Estimates from a network trained on simulations for materials that may not exist

crystal & method & remark & electron barrier from the first layer into the second [eV] \\
\hline
In0.0625Al0.9375As0.25Sb0.75/ZnS0.125Te0.875 on In0.375Al0.625As(001) & ML-HSE06 + SOC & this method failed a lab check & 0.3 \\
AlxGa1−xN (x = 0.1875)–In0.375Al0.1875Ga0.4375N heterointerface, strained to GaN (0001) & ML-HSE06 + SOC & this method failed a lab check & -1.0 \\
Si0.65625Ge0.21875Sn0.125–Ge1−xSnx (x = 0.09375) heterointerface, strained to Si0.5Ge0.5 (001) & ML-HSE06 + SOC & this method failed a lab check & 0.2 \\
In0.3125Ga0.6875As/In0.375Ga0.625As0.5Sb0.5 on GaSb(001) & ML-HSE06 + SOC & this method failed a lab check & 0.3 \\
GaAs1−xSbx (x = 0.9375)–Hg0.1875Mg0.8125Se0.6875Te0.3125 heterointerface, strained to InAs (001) & ML-HSE06 + SOC & this method failed a lab check & 0.0 \\
ZnSe/Hg0.0625Mg0.9375S on InP(001) & ML-HSE06 + SOC & this method failed a lab check & 0.3 \\
InxGa1−xN (x = 0.1875)–InxAl1−xN (x = 0.0625) heterointerface, strained to GaN (10−10) & ML-HSE06 + SOC & this method failed a lab check & 1.3 \\
GaAs1−xPx (x = 0.6875)–GaAs heterointerface, strained to Al0.875Ga0.125Sb (001) & ML-HSE06 + SOC & this method failed a lab check & -0.1 \\
ZnxCd1−xS (x = 0.3125)–AlxGa1−xAs (x = 0.1875) heterointerface, strained to InP (110) & ML-HSE06 + SOC & this method failed a lab check & 0.1 \\
In0.8125Al0.125Ga0.0625P–Zn0.5Cd0.5Se0.25Te0.75 heterointerface, strained to InP (110) & ML-HSE06 + SOC & this method failed a lab check & 0.4 \\
Si0.40625Ge0.59375/Si0.46875Ge0.53125 on Si0.25Ge0.75(001) & ML-HSE06 + SOC & this method failed a lab check & -0.1 \\
In0.4375Al0.5625As0.625P0.375–AlxGa1−xAs (x = 0.5625) heterointerface, strained to GaAs (110) & ML-HSE06 + SOC & this method failed a lab check & 0.2 \\
AlAs1−xPx (x = 0.3125)–Al0.4375Ga0.5625As0.5P0.5 heterointerface, strained to GaP (001) & ML-HSE06 + SOC & this method failed a lab check & 0.3 \\
InAs–Hg0.1875Zn0.125Cd0.6875Se heterointerface, strained to InAs (001) & ML-HSE06 + SOC & this method failed a lab check & 0.1 \\
In0.9375Al0.0625As0.9375Sb0.0625–In0.875Al0.125P0.6875Sb0.3125 heterointerface, strained to InAs (001) & ML-HSE06 + SOC & this method failed a lab check & 0.5 \\
In0.875Ga0.125As0.8125P0.1875–In0.4375Al0.5625As0.75Sb0.25 heterointerface, strained to GaSb (001) & ML-HSE06 + SOC & this method failed a lab check & 0.7 \\